Estimates for ideal, clean interfaces

We ran surrogate r2SCAN+rVV10 on Pm-3m NdHg(110) on Fd-3m LuRh2(110) and found that its ideal work of separation (W_sep) is 3.1 J/m^2.

We ran surrogate r2SCAN+rVV10 on Hf3Al3C5(0001) [P6_3/mmc] grown on SiO2(101) [I-42d] (remark: this method failed a lab check: work of separation) and found that its ideal work of separation (W_sep) is 2.7 J/m^2.